Machine-learning estimates, not calculations

* L10 NbIr(100) covered by monoclinic ZrTe3(001): estimated r²SCAN+rVV10 W_sep 2.21 J/m²